{"formula": "B6 Ge1 S16 Zn5", "sg": "P-1, No. 2", "case": "temperature: 300", "xc": "ML-r²SCAN", "isotropic average of the lattice thermal conductivity tensor at 300 K without isotopic disorder (phonon Boltzmann equation, r2SCAN meta-GGA) [W m⁻¹ K⁻¹]": 6.6}
{"formula": "Al1 F6 Na1 Sr1", "sg": "Pna21, No. 33", "xc": "ML-HSE", "predicted bandgap [eV]": 9.54}
{"formula": "As1 Rh1 Ti1", "sg": "F-43m, No. 216", "xc": "ML-r²SCAN", "enthalpy of formation [eV per atom]": -1.02}
{"formula": "Ca2 Hf1 O4", "sg": "I4/mmm, No. 139", "case": "point defect V_O×, oxygen chemical potential at its upper limit", "xc": "ML-r²SCAN", "formation energy [eV]": 6.42}
{"formula": "interface of Al0.375Ga0.625As0.4375P0.5625 with GaSb0.5625As0.4375, strained to InP (001)", "xc": "ML-HSE06+SOC", "remark": "this method failed a lab check", "conduction band discontinuity ΔE_c (positive if higher in the second layer) [eV]": 0.01}
{"formula": "WSiSe2S2", "sg": "P3m1", "xc": "ML-r²SCAN", "ε_∞ (r2SCAN)": 9.6}
{"formula": "PbNiSi2O6", "sg": "C2/c", "xc": "ML-HSE", "clamped-ion dielectric permittivity ε(∞)": 3.54}
{"formula": "Al2 As2 Se5 Sr6", "sg": "R3m, No. 160", "case": "point defect V_Se×, selenium chemical potential at its upper limit", "xc": "ML-r²SCAN+rVV10", "formation energy [eV]": 5.09}
{"formula": "Ag7 Cd16 In8 Na1 S32", "sg": "Cm, No. 8", "case": "(010) surface", "xc": "ML-r²SCAN", "surface energy σ [J/m²]": 0.44}
{"formula": "Bi(0001)/NaF(110)", "xc": "ML-r²SCAN+rVV10 with HSE06 band edges", "Schottky barrier height for electrons [eV]": 4.17}
{"formula": "Co1 Cs1 Mo2 O8", "sg": "C2/m, No. 12", "case": "(010) surface", "xc": "ML-r²SCAN+U", "surface energy σ [J/m²]": 0.37}
{"formula": "Cu1 F2 Mo1 S3", "sg": "P21/m, No. 11", "xc": "ML-HSE", "clamped-ion dielectric permittivity ε(∞)": 6.21}